Surrogate-model predictions

We ran ML-r2SCAN+rVV10 on cubic NbN(100)/trigonal BaMg2As2(0001) (remark: this method failed a lab check: work of separation) and found that its work of separation W_sep is 0.94 J m-2.
When tetragonal Ba3TiS5(001)/tetragonal AgIn5Se8(001) is calculated with ML-r2SCAN+rVV10, the work of separation W_sep is 0.65 J m-2.
When orthorhombic Ti6Ge5(010)/rhombohedral LiTaO3(11-20) is calculated with ML-r2SCAN+rVV10 (remark: this method failed a lab check: work of separation), the work of separation W_sep is 1.68 J m-2.
When Pm-3m TbHg(110) on F-43m AlSb(110) is calculated with ML-r2SCAN+rVV10 (remark: this method failed a lab check: work of separation), the work of separation W_sep is 1.47 J m-2.
When Fm-3m Rh2P(100) on P63/mmc Ta2AlC(0001) is calculated with ML-r2SCAN+rVV10, the work of separation W_sep is 6.28 J m-2.
We ran ML-r2SCAN+rVV10 on cubic NaBr(100)/cubic BaS(100) and found that its work of separation W_sep is 0.29 J m-2.
We ran ML-r2SCAN+rVV10 on MAX-phase Zr2InN(0001)/hexagonal Al5C3N(0001) (remark: this method failed a lab check: work of separation) and found that its work of separation W_sep is 3.31 J m-2.
We ran ML-r2SCAN+rVV10 on I-4 ZnGa2S4(100) on I41/a HfGeO4(001) and found that its work of separation W_sep is 0.33 J m-2.
We ran ML-r2SCAN+rVV10 on cubic YSb(100)/orthorhombic P(010) (remark: this method failed a lab check: work of separation) and found that its work of separation W_sep is 0.55 J m-2.
When hexagonal SrAg5(10-10)/trigonal Ti2O(01-11) is calculated with ML-r2SCAN+rVV10, the work of separation W_sep is 2.15 J m-2.
We ran ML-r2SCAN+rVV10 on cubic TaIr3(111)/cubic Mg2Sn(110) (remark: this method failed a lab check: work of separation) and found that its work of separation W_sep is 2.78 J m-2.
We ran ML-r2SCAN+rVV10 on tetragonal Ti5Si4(001)/cubic BP(100) (remark: this method failed a lab check: work of separation) and found that its work of separation W_sep is 4.19 J m-2.
We ran ML-r2SCAN+rVV10 on P21/m ZrTe3(001) on Fm-3m ScSe(100) and found that its work of separation W_sep is 1.04 J m-2.
We ran ML-r2SCAN+rVV10 on tetragonal Pd4Se(100)/fcc Pd(110) and found that its work of separation W_sep is 3.43 J m-2.
We ran ML-r2SCAN+rVV10 on B2 VTc(111)/hexagonal Cr2AlC(0001) and found that its work of separation W_sep is 5 J m-2.
When Fm-3m Ir(110) on F-43m CuBr(100) is calculated with ML-r2SCAN+rVV10 (remark: this method failed a lab check: work of separation), the work of separation W_sep is 1.91 J m-2.